formula, symmetry, system, method, remark, result
CdInAlTe4, P4/nbm, Au on In's site, ML-r2SCAN+rVV10 with HSE06 band edges, further charges may be stable, E(+/0) - E_VBM 0.21 eV
Ca3Ho8Sc15S24, C2/m, "Ca and Sc on each other's sites, charge: 0", ML-r2SCAN, -, energy cost of swapping two nearby atoms -0.09 eV
BaBi2O6, P-31m, -, ML-G0W0 with spin-orbit coupling, -, predicted energy gap 3.18 eV
BaCu2Se2, Pnma, interstitial H, ML-r2SCAN with HSE06 band edges, further charges may be stable, E(+/0) - E_VBM 0.52 eV